Note: every value here is a machine-learned estimate of the named method's result; none was calculated or measured. Some random noise has been added.

Based on estimated DFT-HSE06, the interstitial binding energy (relative to the existing neutral cluster and a distant neutral interstitial, positive if bound) for the defect in diamond-cubic germanium (Fd-3m) made by adding interstitial Mn to a monovacancy with one Si substituted in its first shell is estimated at about 4.5 eV.
For a system consisting of the Zr_i-Nb_Ge complex in zinc-blende Si0.5Ge0.5 (alloy in an ordered configuration), the estimated DFT-HSE06 association energy (energy released on pairing) for neutral pair from neutral constituents is 1.7 eV.
For the Zr–H complex (Zr_i–H_i) in Ge, the estimated DFT-HSE06 E_bind (neutral pair from neutral constituents, positive = bound) is 1.4 eV.
Within estimated DFT-HSE06, the binding energy (neutral pair from neutral constituents, energy cost of separating the pair) for substitutional manganese adjacent to an interstitial vanadium atom in Ge comes to 2.8 eV.
With the estimated DFT-HSE06 functional, the total cluster binding energy for a vacancy with two Be and one Sb on neighbouring lattice sites in α-germanium (remark: all defects neutral) works out to 3.01 eV.
System: a Hf-on-Si substitution paired with a Sn-on-Si substitution in zinc-blende Si0.5Ge0.5 (ordered arrangement of the alloy atoms); functional: estimated DFT-HSE06; binding energy (positive if they attract) (between neutral defects): about 0.3 eV.
Checked the estimated DFT-HSE06 binding energy (positive if they attract) (between neutral defects) for a silver–rhenium defect pair (Ag_Si–Re_Si) in diamond cubic silicon (No. 227) and got 0.7 eV.
For the pair binding energy (neutral pair from neutral constituents, isolated defects minus complex) for an Au-on-Ge substitution next to an Al-on-Si substitution (AuGe–AlSi) in zinc-blende SiGe (an ordered alloy), the estimated DFT-HSE06 value is 0.5 eV.
Within the estimated DFT-HSE06 approximation, the stepwise interstitial binding energy for diamond cubic silicon (Fd3̄m) containing an extra Al atom between lattice sites attached to the vacancy-dopant cluster As3V (remark: all defects neutral) takes the value 4.8 eV.
Property: association energy (isolated defects minus complex) for neutral defects; system: a complex of a Bi-for-Ge substitution and interstitial Na in zincblende SiGe (ordered alloy); estimated DFT-HSE06 value: about 0.2 eV.
Within the estimated DFT-HSE06 approximation, the Eb for neutral defects (positive if bound) for a nitrogen-on-silicon substitution paired with a tungsten interstitial defect in zinc-blende SiGe (long-range-ordered alloy) takes the value 2.37 eV.
Method: estimated DFT-HSE06; property: neutral-interstitial binding energy; structure: a single Cr interstitial held at the As3V complex in germanium; value: 2.51 eV.
For a dopant-vacancy complex of composition AsMgV in diamond cubic Si, we find the estimated DFT-HSE06 total association energy (energy released when the vacancy and all dopants come together, all species neutral) to be 4.1 eV.
As for the vacancy-dopant cluster B4V in diamond cubic elemental silicon, the cluster binding energy (isolated neutral vacancy and dopants minus the neutral cluster) with estimated DFT-HSE06 comes out at 2.33 eV.
In this work, the interstitial binding energy (relative to the existing neutral cluster and a distant neutral interstitial, positive if bound) for a single Zn interstitial bound to a single Mg3V defect in α-germanium at the estimated DFT-HSE06 level is 3.0 eV.
